# Neural-network predictions for possibly hypothetical materials

Na3SbSe3 (Pnma), F-for-Se substitution (F_Se), in the growth that favours it most | ML-r²SCAN with HSE06 band edges (remark: further charges may be stable) | charge-state -1 formation energy (EF at the VB maximum) 2.98 eV
K2ZnSiS4 (Pc), Li-for-Zn substitution (Li_Zn), in the growth that favours it most | ML-r²SCAN with HSE06 band edges (remark: further charges may be stable) | charge-state -1 formation energy (EF at the VB maximum) 1.76 eV
Zn2Pt3O8 (P4332), Pt vacancy, in the growth that favours it most | ML-r²SCAN with HSE06 band edges (remark: further charges may be stable) | charge-state -1 formation energy (EF at the VB maximum) 6.60 eV
ZnAl2Se4 (I-4), Se vacancy, in the growth that favours it most | ML-r²SCAN with HSE06 band edges (remark: further charges may be stable) | charge-state -1 formation energy (EF at the VB maximum) 4.89 eV
Na4InGa2SbSe8 (C2), H interstitial (H_i), in the growth that favours it most | ML-r²SCAN with HSE06 band edges (remark: further charges may be stable) | charge-state -1 formation energy (EF at the VB maximum) 2.89 eV
CuVO3 (copper vanadium oxide) (R-3), N-for-O substitution (N_O), in the growth that favours it most | ML-r²SCAN with HSE06 band edges (remark: further charges may be stable) | charge-state -1 formation energy (EF at the VB maximum) 3.35 eV
CdIn4As4S (R3m), H interstitial (H_i), in the growth that favours it most | ML-r²SCAN+rVV10 with HSE06 band edges (remark: further charges may be stable) | charge-state -1 formation energy (EF at the VB maximum) 2.69 eV
Cu2InGaTe2Se2 (C2), N-for-Te substitution (N_Te), in the growth that favours it most | ML-r²SCAN+rVV10 with HSE06 band edges (remark: further charges may be stable) | charge-state -1 formation energy (EF at the VB maximum) 2.79 eV
Si (Cmcm), substitutional Mn (Mn_Si), in the growth that favours it most | ML-r²SCAN with HSE06 band edges (remark: further charges may be stable) | charge-state -1 formation energy (EF at the VB maximum) 2.67 eV
IrSbSe (P2_13), As-for-Se substitution (As_Se), in the growth that favours it most | ML-r²SCAN with HSE06 band edges (remark: further charges may be stable) | charge-state -1 formation energy (EF at the VB maximum) 1.30 eV
CdGaSbTe (R3m), N-for-Te substitution (N_Te), in the growth that favours it most | ML-r²SCAN+rVV10 with HSE06 band edges (remark: further charges may be stable) | charge-state -1 formation energy (EF at the VB maximum) 2.68 eV
La4Zr3O12 (lanthanum zirconium oxide) (P1), F-for-O substitution (F_O), in the growth that favours it most | ML-r²SCAN with HSE06 band edges (remark: further charges may be stable) | charge-state -1 formation energy (EF at the VB maximum) 5.61 eV
Zn2MgSiSe3S (Cm), Fe-for-Zn substitution (Fe_Zn), in the growth that favours it most | ML-r²SCAN with HSE06 band edges (remark: further charges may be stable) | charge-state -1 formation energy (EF at the VB maximum) 2.44 eV
Cu2ZnGeS4 (Pmn2_1), Sb-for-Ge substitution (Sb_Ge), in the growth that favours it most | ML-r²SCAN with HSE06 band edges (remark: further charges may be stable) | charge-state -1 formation energy (EF at the VB maximum) 2.67 eV
NaSi2P3 (Cc), Si on the P site (Si_P), in the growth that favours it most | ML-r²SCAN with HSE06 band edges (remark: further charges may be stable) | charge-state -1 formation energy (EF at the VB maximum) 2.14 eV
Ge4SeS7 (P-1), S on the Ge site (S_Ge), in the growth that favours it most | ML-r²SCAN+rVV10 with HSE06 band edges (remark: further charges may be stable) | charge-state -1 formation energy (EF at the VB maximum) 3.81 eV